Estimates, from a fitted model

For each compound: ML-estimated elastic stiffness c_11 [GPa]; ML-estimated heat conductivity [W m⁻¹ K⁻¹]; ML-estimated bulk modulus [gigapascals]
RbCaAl2Ag4F13 = 114, 0.93, 65
Ru0.7Cr0.3 (Fm-3m) = 393, 25.3, 260
YbGaAu3 = 137, 16.2, 107
AuF (F-43m) = 42.2, 2.17, 32.9
Rh3Ge (Pm-3n) = 333, 12.0, 240
Pt0.2Ni0.8 = 276, 99, 203
KRb2BiCl6 = 31.4, 0.51, 15.9
LuRh2B2C = 297, 23.4, 219
Cs2CdCoCl6 = 42.3, 0.83, 26.3
AgH = 83, 3.47, 55
Na3SrSnF9 = 70, 1.36, 43.4
RuBRh = 409, 14.7, 281
Ce2In2.466Al0.1 = 90, 1.17, 56
Y2Co = 77, 1.86, 50.1
RbYF4 (I41/a) = 81, 2.53, 46.1
Yb3GaPt3 = 165, 18.8, 111